formula; space group; method; bulk modulus [GPa]
hexagonal In4GaBAu2O10; P-6m2, hexagonal; ML-r2SCAN meta-GGA; 163